These calculated values have been blurred a little, so none is exact

Crystal & Symmetry & Case & Method & Remark & Result \\
\hline
wurtzite GaN & P63mc & Al_Ga-V_Ga complex & approximate HSE06 & - & binding energy with pair and constituents neutral 0.42 eV \\
rock-salt MgO & - & nearest-neighbor pair of a V_Mg vacancy and the Mg vacancy & approximate HSE06 & v_Mg–v_Mg(0) can rearrange into a lower defect; the host may rearrange around v_Mg–v_Mg(0) & binding energy (positive if they attract) (between neutral defects) 1.21 eV \\
zircon-type HfSiO4 & - & La_Hf-La_Hf pair & approximate HSE06 & - & reaction energy gain for La_Hf(-1) + La_Hf(0) → La_Hf–La_Hf(-1) 0.36 eV \\
bulk 2H-MoS2 & - & F at a site normally held by S as a nearest neighbour of the F-on-S substitution & approximate HSE06 & - & defect-pair binding energy for F_S(0) + F_S(+1) → F_S–F_S(+1) 0.13 eV \\
tetragonal SrTiO3 & - & Sr vacancy with the O vacancy as its nearest neighbour & approximate HSE06 & sensitive to the host's soft mode; the perfect host can distort, which the reference lacks; the host may rearrange around v_O–v_Sr(+2); the host may rearrange around v_Sr(0) & binding energy associated with v_O(+2) + v_Sr(0) → v_O–v_Sr(+2) -0.11 eV \\
zinc-blende GaAs & - & Ga_As-O_As complex & approximate HSE06 & - & binding energy for Ga_As(0) + O_As(+1) → Ga_As–O_As(+1) 0.37 eV \\
cubic Y2O3 & - & Hf_Y-N_O pair & approximate HSE06 & - & complex binding energy for total charge +1 0.28 eV \\
rutile SnO2 & - & nearest-neighbour pair of In on the Sn sublattice and substitutional In on the Sn site & approximate HSE06 & - & binding energy for E_F pinned at the conduction band's bottom -0.49 eV \\
Hf0.5Zr0.5O2 in hafnia's polar orthorhombic form, with Hf and Zr in alternate (001) planes & - & Y replacing a Hf atom next to the O vacancy & approximate HSE06 & - & binding energy (positive if they attract) (Fermi level at mid-gap) 0.58 eV \\
monoclinic ZrO2 & - & interstitial fluorine beside scandium on the zirconium site & approximate HSE06 & Sc_Zr–F_i(0) can rearrange into a lower defect; the host may rearrange around Sc_Zr–F_i(0); Sc_Zr–F_i can rearrange into a lower defect; the host may rearrange around F_i(0); F_i can rearrange into a lower defect & binding energy (positive if they attract) (Sc_Zr(0) + F_i(0) → Sc_Zr–F_i(0)) 0.85 eV \\
alpha-Al2O3 & - & C_Al-Hf_Al pair & approximate HSE06 & C_Al–Hf_Al(-2) has rearranged away from the named sites; the host may rearrange around C_Al(-3) & pair binding energy (C_Al(-3) + Hf_Al(+1) → C_Al–Hf_Al(-2)) 2.16 eV \\
wurtzite ZnO & P63mc & sodium on the zinc site next to the zinc vacancy & approximate HSE06 & the host may rearrange around Na_Zn–v_Zn(0); a level of Na_Zn may be missing & binding energy associated with Na_Zn(-1) + v_Zn(+1) → Na_Zn–v_Zn(0) 1.11 eV \\
baddeleyite-type HfO2 & - & Ba-on-Hf substitution adjacent to substitutional Ta on the Hf site & approximate HSE06 & - & stabilization energy of the pair in Ba_Hf(-2) + Ta_Hf(+1) → Ba_Hf–Ta_Hf(-1) 0.68 eV \\
diamond & - & 1NN complex of O at a site normally held by C with one C atom in an interstitial position & approximate HSE06 & - & pair binding energy for a Fermi level at mid-gap 9.82 eV \\
wurtzite AlN & P63mc & S on N's site next to S on N's site & approximate HSE06 & - & pair binding energy (S_N(0) + S_N(0) → S_N–S_N(0)) 0.35 eV \\
diamond cubic Si & Fd-3m & C on the Si sublattice paired with the Te-on-Si substitution at nearest-neighbour distance & approximate HSE06 & - & binding energy (positive if they attract) (Fermi level at mid-gap) 0.23 eV \\
α-quartz SiO2 & P3221 & Zr occupying one Si site and Zr occupying one Si site side by side & approximate HSE06 & - & energy gain upon Zr_Si(-1) + Zr_Si(0) → Zr_Si–Zr_Si(-1) 0.38 eV \\
β-Ga2O3 & - & complex of Zn replacing a Ga atom and Zr on the Ga site & approximate HSE06 & - & binding energy (positive if they attract) (Zn_Ga(-1) + Zr_Ga(+1) → Zn_Ga–Zr_Ga(0)) 0.55 eV \\
zinc-blende AlAs & - & complex of a Be atom occupying an Al site and a missing As atom & approximate HSE06 & - & binding energy of the +2 complex 1.71 eV \\
ZnTe & F-43m & H interstitial and substitutional N on the Te site on neighbouring sites & approximate HSE06 & - & pair binding energy (N_Te(-1) + H_i(+1) → N_Te–H_i(0)) 2.4 eV \\
4H-SiC & - & Mg_Si-P_C complex & approximate HSE06 & - & binding energy for Mg_Si(+1) + P_C(+1) → Mg_Si–P_C(+2) 0.33 eV \\
hexagonal GeO2 & - & substitutional Si on the Ge sublattice paired with a H interstitial & approximate HSE06 & - & binding energy for E_F pinned at the host's own trapped hole's level 0.44 eV \\
beta-Si3N4 & P63/m & nearest-neighbor pair of P on the Si site and O on the N site & approximate HSE06 & some electrons of O_N–P_Si(-4) may be the host's own; O_N–P_Si(-4) may not be converged; the host may rearrange around O_N(-1); some electrons of P_Si(-3) may be the host's own & energy gain upon O_N(-1) + P_Si(-3) → O_N–P_Si(-4) 1.05 eV \\
zinc-blende InP & F-43m & Zn_In substitution beside cadmium in place of one indium atom & approximate HSE06 & the host may rearrange around Cd_In–Zn_In(0) & binding energy (positive if they attract) (between neutral defects) 0.42 eV \\